compound & symmetry & case & method & remark & result \\
\hline
MnAl3 intermetallic & P-3m1 & neutral point defect V_Al, μ_Al at the Al-rich limit & ML-DFT (r2SCAN) & - & E_form 1.14 eV \\
1L GeS contacted by Sn (100) & - & - & ML-r2SCAN+rVV10 with HSE06 band edges & this method failed a lab check & n-type Schottky barrier 1.02 eV \\
Nd2Se3O12 & Pbcn & - & ML-DFT (r2SCAN) & - & rigidity modulus 15.7 GPa \\
boron in tungsten at 650 K & - & - & ML-DFT (r2SCAN) & - & ΔG_seg at grain boundaries -3.41 eV \\